Crystal & Space group & Theory & Remark & Result \\
\hline
SrCaHgP$_2$ & Cmc2$_1$, #36 & ML-r²SCAN & without LO-TO splitting & maximum zone-center phonon frequency (no LO-TO splitting) 292 1/cm \\
In0.125Ga0.875As0.6875P0.3125/In0.0625Al0.9375As0.1875P0.8125 on GaAs(001) & - & ML-HSE06 + SOC & this method failed a lab check & valence band offset ΔE$_v$ (positive if lower in In$_{0.0625}$Al$_{0.9375}$As$_{0.1875}$P$_{0.8125}$) 0.69 eV \\